Surrogate-model predictions

ML-r2SCAN+rVV10 gives Fm-3m Co2FeSi(100) on Fm-3m TiN(100) a work of separation of 2.99 J/m². ML-r2SCAN+rVV10 gives Fm-3m TiN(100) on Pm-3m Ba3SnO(100) a work of separation of 0.97 J/m².